Estimated by a model fitted to DFT

## Fm-3m Th(111) on Pnma LaYO3(110)
estimated r²SCAN+rVV10 results
remark: this method failed a lab check: work of separation
interfacial work of separation: 1.52 J m-2